| formula | space group | functional | remark | result |
|---|---|---|---|---|
| InxGa1−xAs (x = 0.5625)/In0.9375Al0.0625As0.125P0.875, strained to InP (001) | - | ML-HSE06 with spin–orbit coupling | this method failed a lab check | Ec(In0.9375Al0.0625As0.125P0.875) - Ec(In0.5625Ga0.4375As) 0.35 eV |
| Pn-3m SiC2N4(110) on I4/mmm KAgO(101) | - | ML-r2SCAN+rVV10 with HSE06 band edges | - | Ev(SiC2N4) - Ev(KAgO) -1.99 eV |
| Ra3GeO5 | I4/mcm | ML-r2SCAN | without LO-TO splitting | top zone-centre optical mode 739 cm⁻¹ |
| orthorhombic NbPtTe5 | Cmcm, orthorhombic | ML-r2SCAN+rVV10 | - | compression modulus 36.8 GPa |
| TeO2(101) grown on CaS(100) | - | ML-r2SCAN+rVV10 with HSE06 band edges | - | Ev(TeO2) - Ev(CaS) -1.36 eV |
| YSn3/c-BN(001) interface | - | ML-r2SCAN | - | interfacial energy σ 3.22 J/m2 |
| orthorhombic Dy6YAl2C3 | Pmma, orthorhombic | ML-r2SCAN | - | heat of formation -0.44 eV atom⁻¹ |
| Li2AcAlO4 | I-42m | ML-r2SCAN | - | mh* 2.04 mₑ |
| SrZrO3/BaxSr1−xTiO3 (x = 0.5), strained to PbTiO3 (001) | - | an ML model of a dielectric-dependent hybrid with spin–orbit coupling | this method failed a lab check | Ev(SrZrO3) - Ev(Ba0.5Sr0.5TiO3) -0.79 eV |
| monoclinic La2Mg3Ni2Al | Cm, monoclinic | ML-r2SCAN | - | heat of formation -0.30 eV atom⁻¹ |
| Sc38Ge33 | P63/mcm | ML-r2SCAN | - | ρ(300 K) 169 μΩ-cm |
| monoclinic Ca3Eu2Si4 | C2/m, monoclinic | ML-r2SCAN | - | Drude plasma energy ħΩ_p 1.30 eV |